These calculated values have been blurred a little, so none is exact

With approximate HSE06, we obtain for Ti on Al's site next to interstitial H in wurtzite AlN (space group P63mc) a (1-/2-) level's depth below the conduction band minimum of 0 eV.